Estimated by a model fitted to DFT

{"formula": "4H-silicon carbide", "case": "Mg_Si-N_Si associate", "xc": "ML-estimated HSE06", "pairing energy (positive means attraction) for neutral pair from neutral constituents [eV]": 2.6}
{"formula": "rhombohedral perovskite lanthanum aluminate", "case": "La_Al-W_Al associate", "xc": "ML-HSE06", "pairing energy (positive means attraction) for La_Al^0 + W_Al^0 → (La_Al-W_Al)^0 [eV]": 0.15}
{"formula": "cubic diamond (carbon)", "case": "Mg_C-Zn_C associate", "xc": "estimated HSE06", "pairing energy (positive means attraction) for Mg_C^0 + Zn_C^0 → (Mg_C-Zn_C)^0 [eV]": 6.73}
{"formula": "alpha-quartz SiO2", "sg": "P3221", "case": "Be on Si's site next to Ca on Si's site", "xc": "estimated HSE06", "pairing energy (positive means attraction) for Be_Si^0 + Ca_Si^+ → (Be_Si-Ca_Si)^+ [eV]": 3.21}
{"formula": "sapphire (alumina)", "case": "Li_Al-Ti_Al associate", "xc": "ML-predicted HSE06", "pairing energy (positive means attraction) for Li_Al^- + Ti_Al^+ → (Li_Al-Ti_Al)^0 [eV]": 0.87}
{"formula": "diamond cubic silicon", "sg": "Fd-3m, No. 227", "case": "Co_i-O_i associate", "xc": "ML-estimated HSE06", "pairing energy (positive means attraction) for Co_i^0 + O_i^0 → (Co_i-O_i)^0 [eV]": 0.39}
{"formula": "monoclinic HfO2", "sg": "P21/c", "case": "La on Hf's site next to Na on Hf's site", "xc": "ML-estimated HSE06", "pairing energy (positive means attraction) for La_Hf^- + Na_Hf^3- → (La_Hf-Na_Hf)^4- [eV]": -0.39}
{"formula": "diamond-cubic germanium", "sg": "Fd-3m, No. 227", "case": "W_Ge-Cu_i associate", "xc": "ML-HSE06", "pairing energy (positive means attraction) for W_Ge^+ + Cu_i^+ → (W_Ge-Cu_i)^2+ [eV]": -0.04}
{"formula": "m-zirconia", "case": "Ba_Zr-Ga_O associate", "xc": "ML-estimated HSE06", "pairing energy (positive means attraction) for Ba_Zr^2- + Ga_O^3+ → (Ba_Zr-Ga_O)^+ [eV]": 2.4}